- Ba3(AsO4)2 (P-3): ML-r2SCAN meta-GGA ε(0) 13.5
- HgMg3Te4 (C2, monoclinic): ML-HSEsol ε(0) 9.5
- Bi2NiMnO6 (C2/c): ML-r²SCAN+U and PBEsol+U ε(0) 46.4
- CaO6RbTaTi (R3m, rhombohedral): ML-r2SCAN meta-GGA ε(0) 65.1
- AlInO6Tl2 (C2/c, monoclinic): ML-r2SCAN meta-GGA ε(0) 19.3
- SrSiN2 (R-3m): ML-r2SCAN meta-GGA ε(0) 22.5
- Ag3Cs5O12Si4 (C2/m, monoclinic): ML-HSE06 hybrid DFT ε(0) 7.2
- LaO6Y (Aea2, orthorhombic): ML-r²SCAN and r²SCAN+rVV10 ε(0) 12.9